Estimates, from a fitted model

For each compound: ML-estimated band gap [eV]; ML-estimated polycrystalline bulk modulus [GPa]; ML-estimated thermal conductivity [W/m·K]
KCa₂Ta₃O₁₀: 3.91 100 2.18
In2Se1.9Te1.1: 1.56 20.7 1.11
tetragonal NbO₁.₈₈S₀.₁₂ [I4₁/a, tetragonal]: 0.64 211 2.27
monoclinic Na₃Ag₂Sn₄F₂₃ [P2₁/c, monoclinic]: 2.85 28.3 1.60
As₂HfS₇: 2.06 18.8 1.69
ScAsO4: 5.57 175 9.3
RbPrZnTe₃: 1.74 20.6 0.80
Sr₃N₀.₉₂O₀.₀₆Bi₀.₂Sb₀.₈: 1.04 51 1.45
Al0.19Ga1.81O3: 5.11 185 7.3
K₂SrTa₁.₈Nb₀.₂O₇: 3.72 102 1.93
Ga4Bi2S9: 1.82 32.8 1.40
Nb0.4PrV0.6O4: 3.33 117 3.55
La₀.₁₄As₀.₈₆SeI: 1.73 17.4 0.70
Li0.13Na0.87AsSe2: 1.71 21.6 0.78
Ga1.95Cu0.05O3: 4.60 189 11.2
InS₉SbY₄: 1.96 63 0.84